Estimated by a model fitted to DFT

ML-predicted r²SCAN+rVV10 run on P-421m BaTe3(100) on Pnma BaCl2(001) finished: work of separation (WoS) = 0.31 J m-2
ML-predicted r²SCAN+rVV10 run on KNdTe2 (10-14) [R-3m]/Ca2Ge (100) [Pnma] interface finished: work of separation (WoS) = 0.74 J m-2
ML-predicted r²SCAN+rVV10 run on IrGe4 (0001) [P3_121]/4H SiC (0001)A interface (remark: this method failed a lab check: work of separation) finished: work of separation (WoS) = 4.21 J m-2
ML-predicted r²SCAN+rVV10 run on BaNiO3 (10-10) [P6_3/mmc]/ZnPdF6 (0001) [R-3] interface finished: work of separation (WoS) = 1.13 J m-2
ML-predicted r²SCAN+rVV10 run on Ga (010)/IrO2 (101) stack (remark: this method has passed no lab check, and failed one on pairs that react) finished: interfacial cleavage energy = 3.17 J m-2
ML-predicted r²SCAN+rVV10 run on TaTe2 (20-1) [C2/m]/Mo5Si3 (100) [I4/mcm] interface finished: work of separation (WoS) = 1.36 J m-2
ML-predicted r²SCAN+rVV10 run on Ba2ZnBi2 (010) [Ibam]/SiO2 (01-11) [P3_221] interface finished: work of separation (WoS) = 1.02 J m-2
ML-predicted r²SCAN+rVV10 run on P63/mmc Mg(10-11) on P63/mmc Ti3Al(10-10) finished: work of separation (WoS) = 2.48 J m-2
ML-predicted r²SCAN+rVV10 run on Cu2O (110) [Pn-3m]/SnSe (100) [Pnma] interface finished: work of separation (WoS) = 1.16 J m-2
ML-predicted r²SCAN+rVV10 run on Al (110) [Fm-3m]/AgYTe2 (100) [P-42_1m] interface (remark: this method failed a lab check: work of separation) finished: work of separation (WoS) = 0.93 J m-2
ML-predicted r²SCAN+rVV10 run on PdAs2 (110) [Pa-3]/Cu2CdGeSe4 (001) [I-42m] interface (remark: this method failed a lab check: work of separation) finished: work of separation (WoS) = 0.61 J m-2
ML-predicted r²SCAN+rVV10 run on Cr5B3 (001) [I4/mcm]/SrPd2 (100) [Fd-3m] interface finished: work of separation (WoS) = 3.35 J m-2
ML-predicted r²SCAN+rVV10 run on V3S (110) [I-42m]/RuAl (100) [Pm-3m] interface finished: work of separation (WoS) = 4.7 J m-2
ML-predicted r²SCAN+rVV10 run on ThRh3 (111) [Pm-3m]/Ti3AlN (100) [Pm-3m] interface finished: work of separation (WoS) = 3.73 J m-2
ML-predicted r²SCAN+rVV10 run on ZrS2 (0001) [P-3m1]/RbN3 (100) [I4/mcm] interface finished: work of separation (WoS) = 0.27 J m-2
ML-predicted r²SCAN+rVV10 run on Y2C (10-14) [R-3m]/TmAu (100) [Pm-3m] interface finished: work of separation (WoS) = 2.36 J m-2
ML-predicted r²SCAN+rVV10 run on NbN (10-11) [P-6m2]/Fe (110) [Im-3m] interface finished: work of separation (WoS) = 3.95 J m-2
ML-predicted r²SCAN+rVV10 run on Pd4Se (110) [P-42_1c]/PdTe (0001) [P6_3/mmc] interface finished: work of separation (WoS) = 2.59 J m-2
ML-predicted r²SCAN+rVV10 run on Hf3Al3C5 (0001) [P6_3/mmc]/Ta2Ni (110) [I4/mcm] interface finished: work of separation (WoS) = 3.86 J m-2
ML-predicted r²SCAN+rVV10 run on ScSe (100) [Fm-3m]/Zr (0001) [P6_3/mmc] interface finished: work of separation (WoS) = 2.16 J m-2
ML-predicted r²SCAN+rVV10 run on IrO2 (110) [P4_2/mnm]/Sb2Te (0001) [P-3m1] interface finished: work of separation (WoS) = 1.29 J m-2
ML-predicted r²SCAN+rVV10 run on W (111) [Im-3m]/YPt2 (100) [Fd-3m] interface finished: work of separation (WoS) = 4.05 J m-2
ML-predicted r²SCAN+rVV10 run on Zr5Si3 (10-10) [P6_3/mcm]/Ta2B (101) [I4/mcm] interface finished: work of separation (WoS) = 4.37 J m-2
ML-predicted r²SCAN+rVV10 run on Ba2Nb5O9 (001) [P4/mmm]/SrTiO3 (110) [Pm-3m] interface (remark: this method failed a lab check: work of separation) finished: work of separation (WoS) = 1.13 J m-2